Formula  Theory  Unrelaxed interfacial cleavage energy [J m-2]
Rh(110)/ML GaTe  ML-r2SCAN+rVV10  1.67
In(001)/ML ZrS3  ML-r2SCAN+rVV10  0.38
Ru(0001)/ML PtTe2  ML-r2SCAN+rVV10  1.93
TaS2/ML phosphorene  ML-r2SCAN+rVV10  0.33
monolayer WS2 on TiN(100)  ML-r2SCAN+rVV10  0.66
monolayer BiOCl on Al(110)  ML-r2SCAN+rVV10  0.34
Nb(110)/ML WSi2N4  ML-r2SCAN+rVV10  0.46
monolayer GaTe on Ag(111)  ML-r2SCAN+rVV10  0.62
RhTe2/ML HfS2  ML-r2SCAN+rVV10  0.26
NbS2/ML PtSe2  ML-r2SCAN+rVV10  0.32
monolayer MoS2 on Ti2CCl2  ML-r2SCAN+rVV10  0.30
IrTe2/ML WSSe (Se side down)  ML-r2SCAN+rVV10  0.31
IrTe2/ML ZrS2  ML-r2SCAN+rVV10  0.28
Ga(010)/ML PbI2  ML-r2SCAN+rVV10  0.22
Cd(10-10)/ML BiOI  ML-r2SCAN+rVV10  0.30
monolayer MoSi2N4 on Cu(111)  ML-r2SCAN+rVV10  0.44
Ag(100)/ML ZrS2  ML-r2SCAN+rVV10  0.88
monolayer WSi2N4 on W(111)  ML-r2SCAN+rVV10  0.48
Nb(100)/ML MoS2  ML-r2SCAN+rVV10  3.17
ZrSiS/ML PtS2  ML-r2SCAN+rVV10  0.28
Ta2Se/ML PtS2  ML-r2SCAN+rVV10  0.38
RhTe2/ML ZrNCl  ML-r2SCAN+rVV10  0.22
TiS2/ML MoSe2  ML-r2SCAN+rVV10  0.31
ZrSiSe/ML h-BN  ML-r2SCAN+rVV10  0.27
monolayer Bi2Te3 on Ag(110)  ML-r2SCAN+rVV10  0.84
Au(111)/ML SnO  ML-r2SCAN+rVV10  1.12
HfSiS/ML PtSe2  ML-r2SCAN+rVV10  0.30
Al(110)/ML SnS2  ML-r2SCAN+rVV10  7.56
monolayer PdSe2 on Ta(111)  ML-r2SCAN+rVV10  6.62
TiTe2/ML PdSe2  ML-r2SCAN+rVV10  0.27
Re(0001)/ML MoS2  ML-r2SCAN+rVV10  1.61
Ta2Se/ML PdSe2  ML-r2SCAN+rVV10  0.37